Output of a DFT surrogate for possibly hypothetical materials (not simulated directly).

InTi$_3$C$_2$ MAX phase was studied in ML-r²SCAN, where its bulk modulus equals 161 GPa.